Pr₃Cr₆GaSn₉Hg₃ (P1)
functional: ML-r2SCAN meta-GGA
formation energy from the elements: -0.2 eV per atom

Mg₂Ga₄O₂S₅Br₂ (P3m1)
functional: ML-HSE06 hybrid DFT
estimated Eg: 2.2 eV

Bi₂Se₃ (bismuth triselenide) (P2₁/c), Bi–Se exchange defect, charge: 0
functional: ML-r2SCAN+rVV10
formation energy of a close antisite pair: 2.0 eV

Cd3BeTe4 (P-43m)
functional: ML-r2SCAN meta-GGA
electronic part of the relative permittivity at the r²SCAN level: 7.4

Fe₂ZrAu (F-43m)
functional: ML-r2SCAN meta-GGA
bulk modulus B: 146 GPa

Hg(OH)F (mercury(II) hydroxide fluoride) (R3)
functional: ML-HSE06 hybrid DFT
electronic dielectric constant: 3.2

Ca3Ti2O7 (Cmc21), La on Ca's site
functional: ML-HSE06 hybrid DFT
remark: further charges may be stable
trap level Et − Ev (+/0): 4.1 eV

Co₂(TeO₃)Cl₂ (P2₁/m), 300 K
functional: ML-r2SCAN+U
lattice thermal conductivity κl in the absence of isotopic disorder: 2.6 W m-1 K-1